ML-DFT-r2SCAN gives the Sc–Y antisite pair in rhombohedral BC2Hf3ScY (R3m, rhombohedral) (charge: 0) a formation energy of a close antisite pair of -0.1 eV.
ML-DFT-r2SCAN gives AgZr/a-HfO2 (remark: a learned potential made the glass) a work of separation W_sep without relaxation of 2.1 J m-2.
an ML model of a learned potential predicts that a-Ge0.39As0.28Te0.29S0.04 has a mass density of 5.1 g/cm³.
ML-DFT-r2SCAN predicts that orthorhombic Co3HfSi2 (Pmmn, orthorhombic) has a modulus of rigidity of 113 GPa.
ML-DFT-r2SCAN predicts that tetragonal Rh2RuY4 (I4/mmm, tetragonal) has a modulus of rigidity of 35 GPa.
ML-r2SCAN+rVV10 with HSE06 band edges predicts that manganese incorporated on the tellurium sublattice in orthorhombic KNaTe (Pnma, orthorhombic) (remark: further charges may be stable) has an E(1+/0) - E_VBM of 1.3 eV.
ML-DFT-r2SCAN gives a-MgGeOxNy (Mg:Ge = 62:38, O:N = 79:21) (remark: a learned potential made the glass) a form. energy of -2.2 eV atom⁻¹.
ML-r2SCAN+rVV10 predicts that tetragonal Hf2O2SSe (P4mm, tetragonal) (remark: without LO-TO splitting) has a maximum zone-center phonon frequency (no LO-TO splitting) of 585 1/cm.
ML-DFT-r2SCAN gives BaCO3 (Pnma) an average lattice thermal conductivity κL at 300 K without isotope scattering (Boltzmann transport equation, r2SCAN) of 2.5 W/m·K.
ML-r2SCAN with hybrid band edges gives a film of a-Si0.8Ta0.2Fe1.28N0.55 on 4H-SiC (remark: a learned potential made the glass; this method failed a lab check) a ΔEc (Si0.8Ta0.2Fe1.28N0.55 relative to 4H-SiC) of 0.3 eV.
ML-DFT-HSE06 gives monoclinic B14Cl4GeH18N2 (C2/m, monoclinic) a predicted energy band gap of 4.5 eV.
ML-r2SCAN with HSE06 band edges predicts that a ScCu2Ga/ZnTe(110) Schottky junction (remark: this method failed a lab check) has an electron barrier height of 0.8 eV.
ML-r2SCAN+rVV10 predicts that a-Sn0.58Al0.26P0.16O1.95 (remark: a learned potential made the glass) has an elastic modulus of 117 GPa.
ML-r2SCAN+rVV10 with HSE06 band edges gives an oxygen monovacancy in trigonal O5V2 (P-3m1, trigonal) (under the most favorable growth conditions for the defect) (remark: further charges may be stable) a formation energy with the Fermi level at midgap of -0.6 eV.
ML-r2SCAN+rVV10 with HSE06 band edges gives Pd(111) on CaTiO3(100) (orthorhombic perovskite structure) an electron barrier height of 0.6 eV.
ML-DFT-r2SCAN predicts that the Pd(Sr) alloy at 550 K has a Gibbs free energy of grain boundary segregation of -1.1 eV.